Estimates for ideal, clean interfaces

With estimated r²SCAN+rVV10, we obtain for P-3m1 Ag2F(10-10) on P6/mmm TaB2(10-11) a work of separation of 2 J/m².
With estimated r²SCAN+rVV10, we obtain for P42/mnm CoGa3(100) on C2/m SrBi2O4(100) (remark: this method failed a lab check: work of separation) a work of separation of 0.6 J/m².
Calculations on GaSe(0001) [P63/mmc] with an orthorhombic YGe3(010) overlayer with estimated r²SCAN+rVV10 (remark: this method failed a lab check: work of separation) yield a work of separation of 1 J/m².
With estimated r²SCAN+rVV10, we obtain for GaSe(0001) [P63/mmc] with a rhombohedral YOF(01-12) overlayer a work of separation of 0.4 J/m².
With estimated r²SCAN+rVV10, we obtain for I-42d SiO2(001) on P63/mmc InSe(0001) a work of separation of 0.6 J/m².
Calculations on cubic RuGe(100) with a cubic RuSi(100) overlayer with estimated r²SCAN+rVV10 yield a work of separation of 4.6 J/m².
Calculations on CuZn(110) on Ta2O5(100) (B-type pentoxide structure) with estimated r²SCAN+rVV10 (remark: this method failed a lab check: a work of adhesion's change between two substrates) yield a work of separation of 0.8 J/m².
Calculations on cubic SrF2(111) with a rhombohedral RbLuSe2(0001) overlayer with estimated r²SCAN+rVV10 yield a work of separation of 0.2 J/m².
Calculations on I4/mmm MoSi2(001) on I4/mmm K2MgH4(001) with estimated r²SCAN+rVV10 (remark: this method failed a lab check: work of separation) yield a work of separation of 0.6 J/m².
With estimated r²SCAN+rVV10, we obtain for cubic V3Ge(100) with a cubic V3Sb(100) overlayer a work of separation of 4.8 J/m².
With estimated r²SCAN+rVV10, we obtain for AlB2-type YSi2(10-11) with an orthorhombic YSi(010) overlayer a work of separation of 1.8 J/m².
With estimated r²SCAN+rVV10, we obtain for orthorhombic YCuS2(100) with an orthorhombic Nb2B3(010) overlayer (remark: this method failed a lab check: work of separation) a work of separation of 1.6 J/m².
With estimated r²SCAN+rVV10, we obtain for orthorhombic InS(101) with a tetragonal CuAlS2(101) overlayer a work of separation of 0.5 J/m².
With estimated r²SCAN+rVV10, we obtain for cubic SrS(100) with a rock-salt LiI(100) overlayer a work of separation of 0.7 J/m².
Calculations on tetragonal MoO2(100) with a cubic RuAl(100) overlayer with estimated r²SCAN+rVV10 yield a work of separation of 2.7 J/m².
With estimated r²SCAN+rVV10, we obtain for tetragonal MgF2(101) with a SnSe(100) [Pnma] overlayer a work of separation of 0.3 J/m².